1. PaMnSb2 (space group P-3m1): ML-DFT (r2SCAN) shear modulus 37.4 GPa
2. RhNi3Sb8 (space group P2/m, No. 10): ML-r²SCAN+rVV10 shear modulus 54 GPa
3. CsSc2Bi3S8 (space group P2_1/c, No. 14): ML-r²SCAN+rVV10 shear modulus 20.5 GPa
4. KTl4Nb3O14 (space group R-3m): ML-DFT (r2SCAN) shear modulus 64 GPa
5. SbSn4PTe4 (space group I4/m): ML-DFT (r2SCAN) shear modulus 27.5 GPa
6. KSi3As3 (space group Cmmm): ML-r²SCAN+rVV10 shear modulus 16.5 GPa
7. ScMgB4 (space group P-4m2, No. 115): ML-DFT (r2SCAN) shear modulus 149 GPa
8. Ta2W5 (space group R-3m, No. 166): ML-DFT (LDA) shear modulus 130 GPa
9. RbAgH4Se2O2 (space group C2/m): ML-r²SCAN+rVV10 shear modulus 8.0 GPa
10. Sn5Ge4 (space group I-4m2): ML-DFT (r2SCAN) shear modulus 32.1 GPa
11. Pr3AlSi2 (space group Pnma): ML-DFT (r2SCAN) shear modulus 41.0 GPa
12. ScGeS (space group P4/nmm, No. 129): ML-DFT (r2SCAN) shear modulus 57 GPa
13. Mg2ZnS3 (space group Cmc2_1, No. 36): ML-r²SCAN+rVV10 shear modulus 23.4 GPa
14. Cr3SnTe2 (space group C2): ML-r²SCAN+D4 shear modulus 21.2 GPa
15. Bi4Po3Se3 (space group Cm): ML-DFT (r2SCAN) shear modulus 14.2 GPa
16. La6Mo2ON (space group I4mm, No. 107): ML-r²SCAN+rVV10 shear modulus 28.3 GPa
17. Na2LuGa3Te6 (space group P-3m1, No. 164): ML-r²SCAN+rVV10 shear modulus 20.1 GPa
18. PrBiO2Cl2 (space group P4/nmm, No. 129): ML-r²SCAN+rVV10 shear modulus 37.5 GPa
19. SrCd6Si2 (space group C2221): ML-DFT (r2SCAN) shear modulus 26.1 GPa
20. Ti3Ru4Si (space group R-3m, No. 166): ML-DFT (r2SCAN) shear modulus 134 GPa
21. SrYFeMoO6 (space group P21/m): ML-r²SCAN+U shear modulus 77 GPa
22. Ca4Mn2Zn4Pt7 (space group Pmmm, No. 47): ML-DFT (r2SCAN) shear modulus 44.2 GPa
23. NaHfScZnBi2O8 (space group R3m, No. 160): ML-DFT (r2SCAN) shear modulus 39.1 GPa
24. LiHgI3 (space group P1): ML-r²SCAN+rVV10 shear modulus 5.4 GPa
25. La3In12Fe6Cu4Ir2Au9 (space group Pmn21): ML-DFT (r2SCAN) shear modulus 35.4 GPa
26. BiCuO(AsO4) (space group P-1, No. 2): ML-DFT (r2SCAN) shear modulus 32.9 GPa
27. Zr5CS5 (space group C2/m, No. 12): ML-r²SCAN+rVV10 shear modulus 72 GPa
28. Bi7ZnNi4O24 (space group P1, No. 1): ML-r²SCAN+U shear modulus 57 GPa
29. La2IrAg (space group P21/m): ML-DFT (r2SCAN) shear modulus 16.8 GPa
30. Y3HfPt4PbBi3 (space group I222, No. 23): ML-DFT (r2SCAN) shear modulus 46.7 GPa
31. Ca16CeZr15O48 (space group P-1, No. 2): ML-DFT (r2SCAN) shear modulus 81 GPa
32. BiMo2O7 (space group P4/nbm): ML-DFT (r2SCAN) shear modulus 53 GPa